Estimated by a model fitted to DFT

At the ML-predicted r2SCAN+rVV10 level, P6222 TaGe2(0001) on R-3m Bi2Se3(0001) (remark: this method failed a lab check: work of separation) shows a W_sep of 0.94 J/m2.
According to ML-predicted r2SCAN+rVV10, the Al3Sc(111)–fluorite-structured SrF2(110) interface (remark: this method failed a lab check: a work of adhesion's change between two substrates) has a W_sep of 0.5 J/m2.
At the ML-predicted r2SCAN+rVV10 level, the orthorhombic Ta3S2(010)/hexagonal YGa2(11-20) interface shows a W_sep of 1.09 J/m2.
At the ML-predicted r2SCAN+rVV10 level, P6/mmm NbB2(0001) on Im-3m Mo(110) shows a W_sep of 5.47 J/m2.
At the ML-predicted r2SCAN+rVV10 level, I4/m Nb5Se4(110) on Pm-3m YZn(110) shows a W_sep of 1.82 J/m2.
According to ML-predicted r2SCAN+rVV10, the cubic Co2MnSi(111)/cubic Mo3Ga(111) interface has a W_sep of 5.42 J/m2.
At the ML-predicted r2SCAN+rVV10 level, the B35 CoSn(0001)/hexagonal V2AlC(0001) interface shows a W_sep of 5.16 J/m2.
According to ML-predicted r2SCAN+rVV10, the tetragonal MoB(001)/tetragonal MoSi2(101) interface has a W_sep of 3.62 J/m2.
According to ML-predicted r2SCAN+rVV10, the Ni(111)–rock salt-structured HfC(110) interface (remark: this method has passed no lab check, and failed one on pairs that react) has a W_sep of 4.6 J/m2.
According to ML-predicted r2SCAN+rVV10, the orthorhombic Ag3Sn(100)/tetragonal CaMoO4(101) interface (remark: this method failed a lab check: work of separation) has a W_sep of 0.52 J/m2.
At the ML-predicted r2SCAN+rVV10 level, the cubic Ir(110)/tetragonal Na2HgO2(110) interface (remark: this method failed a lab check: work of separation) shows a W_sep of 2.1 J/m2.
At the ML-predicted r2SCAN+rVV10 level, K(110) on TiO2-ended BaTiO3(001) (cubic perovskite structure) (remark: this method failed a lab check: a work of adhesion's change between two substrates) shows a W_sep of 1.3 J/m2.
At the ML-predicted r2SCAN+rVV10 level, the cubic NaCl(110)/tetragonal CdGeAs2(100) interface shows a W_sep of 0.38 J/m2.
According to ML-predicted r2SCAN+rVV10, the inverse perovskite Ti3InN(111)/inverse perovskite Ti3AlN(110) interface has a W_sep of 3.76 J/m2.
At the ML-predicted r2SCAN+rVV10 level, the matlockite-type CaHBr(001)/spinel ZnRh2O4(100) interface shows a W_sep of 0.46 J/m2.
According to ML-predicted r2SCAN+rVV10, the γ-Mg2GeO4(110)/orthorhombic perovskite YScO3(001) interface has a W_sep of 2.84 J/m2.